Estimates, from a fitted model

Columns: ML-estimated elastic constant C11 [gigapascals]; ML-estimated temperature of fusion [K]
W5Ge3 (tungsten germanide): 415 2096
intermetallic NdCo4Bi12 (#204): 112 866
PrRuO4 (praseodymium ruthenium oxide): 253 1701
B2Ir: 408 1765
Mn0.018Fe0.982H2O2: 103 842
PbMg0.6Nb0.4O3 (lead magnesium niobium oxide): 173 1520
PH4HgCl3: 19.0 333
Eu4HgTi4S15 (europium mercury titanium sulfide): 111 1336
intermetallic Tm0.95Ce0.05: 78 1645
CaIF: 66 1148
intermetallic Sn0.02Pb0.98 (#229): 49.5 570
Ca(AgO)2: 121 1461
Zn0.9S0.1 (zinc sulfide): 119 866
HBrO3: 39.9 366
La3.98Bi0.02S3 (lanthanum bismuth sulfide): 124 1975
YbNi3B2 (P6/mmm): 309 1737